| formula | theory | electron barrier [eV] |
|---|---|---|
| TeO2 (101) with a Pd (001) overlayer | ML-r2SCAN+rVV10 with HSE06 band edges | 1.9 |
| α-cristobalite-type SiO2 (101) with a Ti (0001) overlayer | ML-r2SCAN+rVV10 with HSE06 band edges | 3.0 |
| NaCl (110) with a Cu3Au (111) overlayer | ML-r2SCAN+rVV10 with HSE06 band edges | 2.9 |
| In(101) on GeO2(0001) (quartz structure) | ML-r2SCAN+rVV10 with HSE06 band edges | 0.2 |
| YTaO4 (010) with an In (101) overlayer | ML-r2SCAN+rVV10 with HSE06 band edges | 1.0 |
| K-ended KMgF3 (001) with a Ni (001) overlayer | ML-r2SCAN+rVV10 with HSE06 band edges | 5.6 |
| NaCl (110) with a NiAl (110) overlayer | ML-r2SCAN+rVV10 with HSE06 band edges | 3.0 |
| BeAl2O4 (100) with a Fe (110) overlayer | ML-r2SCAN+rVV10 with HSE06 band edges | 4.7 |